| Crystal | Space group | Functional | Result |
|---|---|---|---|
| Ba3TiO5 | P3 | ML-HSEsol | formation enthalpy -3.03 eV per atom |
| PdMn4 | Cmmm | ML-r2SCAN, from the Fermi surface | ⟨ω_p⟩ 3.60 eV |
| Sm2Al2ZnAg6Te10 | R3 | ML-r2SCAN+rVV10 | electron effective mass m* 0.54 mₑ |
| TaMgI6 | #2 | ML-r²SCAN | effective mass of a hole (m*_h) 5.8 mₑ |